A fitted model's guesses for materials that may not exist

Within ML-r²SCAN, Ir3Cu on amorphous Al2O3 (remark: a learned potential made the glass; this method failed a lab check) is found to have an effective workfunction Φ_eff of 4.73 eV.
Cu3Co on an a-HfO2 substrate, interfacial oxygen 7 nm⁻² was studied in ML-r²SCAN (remark: a learned potential made the glass; this method failed a lab check), where its effective workfunction Φ_eff equals 5.46 eV.
Within ML-r²SCAN, GaTa on an a-SiO2 substrate (remark: a learned potential made the glass; this method failed a lab check) is found to have an effective workfunction Φ_eff of 4.34 eV.
OsBe on an a-ZrO2 substrate was studied in ML-r²SCAN (remark: a learned potential made the glass; this method failed a lab check), where its effective workfunction Φ_eff equals 4.13 eV.
Within ML-r²SCAN, crystalline HfN on an a-ZrO2 substrate, interfacial oxygen 4.5 nm⁻² (remark: a learned potential made the glass; this method failed a lab check) is found to have an effective workfunction Φ_eff of 3.67 eV.
W3V on an a-HfO2 substrate, interfacial oxygen 2 nm⁻² was studied in ML-r²SCAN (remark: a learned potential made the glass; this method failed a lab check), where its effective workfunction Φ_eff equals 3.98 eV.
crystalline W3HfN4 on an a-HfSiO4 substrate was studied in ML-r²SCAN (remark: a learned potential made the glass; this method failed a lab check), where its effective workfunction Φ_eff equals 4.80 eV.
HfTa on an a-Al2O3 substrate was studied in ML-r²SCAN (remark: a learned potential made the glass; this method failed a lab check), where its effective workfunction Φ_eff equals 3.69 eV.
Within ML-r²SCAN, crystalline Mo3TaC4 on an a-HfO2 substrate (remark: a learned potential made the glass; this method failed a lab check) is found to have an effective workfunction Φ_eff of 4.26 eV.
BaMo on an a-ZrO2 substrate was studied in ML-r²SCAN (remark: a learned potential made the glass; this method failed a lab check), where its effective workfunction Φ_eff equals 3.56 eV.
crystalline Mg3Sr on an a-ZrO2 substrate, interfacial oxygen 2 nm⁻² was studied in ML-r²SCAN (remark: a learned potential made the glass; this method failed a lab check), where its effective workfunction Φ_eff equals 3.43 eV.
Within ML-r²SCAN, Zr3Zn on an a-ZrO2 substrate (remark: a learned potential made the glass; this method failed a lab check) is found to have an effective workfunction Φ_eff of 3.72 eV.
crystalline PtW on amorphous Al2O3 with 2 O/nm² between them was studied in ML-r²SCAN (remark: a learned potential made the glass; this method failed a lab check), where its effective workfunction Φ_eff equals 4.87 eV.
crystalline Ti3TaC4 on an a-HfO2 substrate was studied in ML-r²SCAN (remark: a learned potential made the glass; this method failed a lab check), where its effective workfunction Φ_eff equals 4.39 eV.
AgHf on amorphous HfSiO4 was studied in ML-r²SCAN (remark: a learned potential made the glass; this method failed a lab check), where its effective workfunction Φ_eff equals 3.94 eV.
Within ML-r²SCAN, crystalline PbC on amorphous HfO2 (remark: a learned potential made the glass; this method failed a lab check) is found to have an effective workfunction Φ_eff of 4.16 eV.